Estimates, from a fitted model

For each compound: ML-estimated E_g [electron volts]; ML-estimated optical dielectric constant; ML-estimated bulk modulus [GPa]; ML-estimated highest zone-centre phonon frequency [cm-1]
GaAs0.28P0.72: 2.11 9 82 370
Cr4CoZnS8: 1.20 9 91 390
AgSbS0.02Se1.98 (space group C2/c): 0.94 17 39.3 210
SrGaI5O15: 4.09 3.9 35.0 830
Na5Bi7K2O14: 2.62 4.3 36.0 570
Au4TaSm4KO15: 2.30 4.9 131 700
CuH5C2BrN6S: 2.53 3.6 17.5 3600
HgRbSbS3: 2.20 5.9 20.2 350